Surrogate-model predictions

Task: estimate the ML-r2SCAN+rVV10 result for TiSi2 (111) (Fddd)/cubic MgPd (100).
Answer: work of separation per unit area 3.36 J/m²

Task: estimate the ML-r2SCAN+rVV10 result for hexagonal TaB2 (10-12)/monoclinic Ba2Bi2O5 (100) (remark: this method failed a lab check: work of separation).
Answer: work of separation per unit area 1.94 J/m²

Q: What does ML-r2SCAN+rVV10 give for R-3m PdCoO2(01-12) on C2/m TiO(20-1)?
A: The work of separation per unit area is 3.22 J/m².

Q: What does ML-r2SCAN+rVV10 give for rhombohedral CuGaO2 (01-12)/monoclinic Li3TaO4 (001)?
A: The work of separation per unit area is 1.53 J/m².

Task: estimate the ML-r2SCAN+rVV10 result for cubic Ta (110)/tetragonal BaSe3 (100) (remark: this method failed a lab check: work of separation).
Answer: work of separation per unit area 3.64 J/m²

Task: estimate the ML-r2SCAN+rVV10 result for hexagonal TaB2 (0001)/trigonal SrSb2O6 (11-20) (remark: this method failed a lab check: work of separation).
Answer: work of separation per unit area 4.27 J/m²

Q: What does ML-r2SCAN+rVV10 give for cubic ScPd3 (100)/rhombohedral Zr3O (0001)?
A: The work of separation per unit area is 4.52 J/m².

Task: estimate the ML-r2SCAN+rVV10 result for hexagonal MoP (10-11)/monoclinic Ga2O3 (100) (remark: this method failed a lab check: work of separation).
Answer: work of separation per unit area 1.16 J/m²

Q: What does ML-r2SCAN+rVV10 give for hexagonal Nb2AlC (10-10)/cubic BP (110) (remark: this method failed a lab check: work of separation)?
A: The work of separation per unit area is 2.19 J/m².

Task: estimate the ML-r2SCAN+rVV10 result for Zn (0001)/anti-rutile-type Ti2N (101) (remark: this method has passed no lab check, and failed one on pairs that react).
Answer: interface separation energy 2.53 J/m²

Q: What does ML-r2SCAN+rVV10 give for cubic ZrW2 (100)/hexagonal MnAs (10-10)?
A: The work of separation per unit area is 3.19 J/m².

Q: What does ML-r2SCAN+rVV10 give for cubic Co2MnGe (110)/tetragonal Sr3Ti2O7 (001) (remark: this method failed a lab check: work of separation)?
A: The work of separation per unit area is 1.31 J/m².

Q: What does ML-r2SCAN+rVV10 give for cubic BaO (100)/orthorhombic SrHfO3 (001)?
A: The work of separation per unit area is 0.63 J/m².

Task: estimate the ML-r2SCAN+rVV10 result for cubic Pt (111)/orthorhombic Sr2Nb2O7 (010) (remark: this method failed a lab check: work of separation).
Answer: work of separation per unit area 0.77 J/m²

Task: estimate the ML-r2SCAN+rVV10 result for tetragonal CuAu (101)/tetragonal SrS2 (100) (remark: this method failed a lab check: work of separation).
Answer: work of separation per unit area 1.2 J/m²

Q: What does ML-r2SCAN+rVV10 give for Pnma SrCaSn(100) on R-3m GaGeTe(0001)?
A: The work of separation per unit area is 0.51 J/m².

Task: estimate the ML-r2SCAN+rVV10 result for tetragonal CoPt (001)/cubic CdSe (100) (remark: this method failed a lab check: work of separation).
Answer: work of separation per unit area 2.24 J/m²

Q: What does ML-r2SCAN+rVV10 give for R-3m Ti8C5(0001) on Pm-3m TiRu(100)?
A: The work of separation per unit area is 5.21 J/m².

Q: What does ML-r2SCAN+rVV10 give for R-3m Y2C(0001) on R-3m BaSiF6(11-20) (remark: this method failed a lab check: work of separation)?
A: The work of separation per unit area is 0.68 J/m².

Q: What does ML-r2SCAN+rVV10 give for hexagonal MoP (10-10)/cubic Be2C (111) (remark: this method failed a lab check: work of separation)?
A: The work of separation per unit area is 1.01 J/m².

Task: estimate the ML-r2SCAN+rVV10 result for cubic CoSi2 (111)/hexagonal PbI2 (0001) (remark: this method failed a lab check: work of separation).
Answer: work of separation per unit area 0.35 J/m²

Q: What does ML-r2SCAN+rVV10 give for cubic YNi2 (100)/orthorhombic YAlO3 (100) (remark: this method failed a lab check: work of separation)?
A: The work of separation per unit area is 1.96 J/m².

Task: estimate the ML-r2SCAN+rVV10 result for Pca21 ZrO2(100) on I23 Bi12GeO20(100).
Answer: work of separation per unit area 1.56 J/m²

Q: What does ML-r2SCAN+rVV10 give for cubic Nb (100)/cubic VN (100)?
A: The work of separation per unit area is 3.4 J/m².

Q: What does ML-r2SCAN+rVV10 give for cubic ThP (100)/cubic NaBr (100) (remark: this method failed a lab check: work of separation)?
A: The work of separation per unit area is 0.85 J/m².

Task: estimate the ML-r2SCAN+rVV10 result for tetragonal Sn (101)/cubic TaRuSb (110) (remark: this method failed a lab check: work of separation).
Answer: work of separation per unit area 2.17 J/m²

Task: estimate the ML-r2SCAN+rVV10 result for Rh (001)/Si-terminated W5Si3-type W5Si3 (110) (remark: this method has passed no lab check, and failed one on pairs that react).
Answer: interface separation energy 4.9 J/m²

Q: What does ML-r2SCAN+rVV10 give for orthorhombic Ag3AsS4 (010)/trigonal CaI2 (0001)?
A: The work of separation per unit area is 0.21 J/m².

Q: What does ML-r2SCAN+rVV10 give for hexagonal PtSn (10-11)/cubic ZrRh3 (100)?
A: The work of separation per unit area is 3.41 J/m².

Q: What does ML-r2SCAN+rVV10 give for cubic Nb (110)/rhombohedral NaBiO3 (0001) (remark: this method failed a lab check: work of separation)?
A: The work of separation per unit area is 6.77 J/m².

Task: estimate the ML-r2SCAN+rVV10 result for cubic TiRu (100)/tetragonal Ti5Si4 (001).
Answer: work of separation per unit area 5.22 J/m²

Q: What does ML-r2SCAN+rVV10 give for tetragonal PaAs2 (001)/orthorhombic Sr3As4 (110) (remark: this method failed a lab check: work of separation)?
A: The work of separation per unit area is 0.78 J/m².